Predictions of a model fitted to DFT for real and hypothetical materials (not simulated directly).

| compound | space group | system | theory | remark | result |
|---|---|---|---|---|---|
| Na2Ta2SeS3 | P3m1 | (0001) surface, from the bulk band edges | ML-HSE06 | - | IP 2.1 eV |
| Ti5Si3 on GaSb(110) | - | - | ML-r2SCAN | - | specific interfacial energy 1.0 J m⁻² |
| amorphous silicon tantalum aluminum yttrium oxide (Ta/(Si+Ta+Al+Y) = 0.29, Al/(Si+Ta+Al+Y) = 0.29, Y/(Si+Ta+Al+Y) = 0.08) | - | - | ML-HSE06 | a learned potential made the glass | estimated bandgap energy with band tails included 5.1 eV |
| TlSbI4 | C2/m | - | ML-r2SCAN+rVV10 | - | r2SCAN-BTE orientationally averaged lattice thermal conductivity at 300 K in the isotopically pure limit 0.4 W/m-K |
| InAs/AlP heterojunction (substrate: In0.625Al0.375As(001)) | - | - | ML-HSE06+SOC | this method failed a lab check | valence band offset of the first layer with respect to the second layer 0.7 eV |
| tetragonal Tl3HgBr5 | I4/mcm, #140 | (411) surface | ML-r2SCAN | - | specific surface energy 0.1 J m⁻² |
| La2AgIr2 | C2/c | (010) surface | ML-r2SCAN | - | specific surface energy 1.1 J m⁻² |
| cubic SbOF3 | Pa-3, #205 | - | ML-r2SCAN | - | estimated energy band gap 3.1 eV |
| orthorhombic Ga2Si | Pmma, #51 | neutral V_Si center, Si-rich | ML-r2SCAN | - | ΔEf 0.8 eV |
| Ca5P3O12F(10-11) on top of OsSi(100) | - | - | ML-r2SCAN+rVV10 with HSE06 band edges | - | valence band offset of the film with respect to the substrate -3.9 eV |
| RbHoSe2(10-14) on top of GaAs(110), coincidence cell 3 | - | - | ML-r2SCAN+rVV10 with HSE06 band edges | 4f levels left out | valence band offset of the film with respect to the substrate -0.6 eV |
| tetragonal HfZr4Si4Ir3Ru5 | P4/mmm, #123 | - | ML-r2SCAN | - | E_form -0.9 eV atom⁻¹ |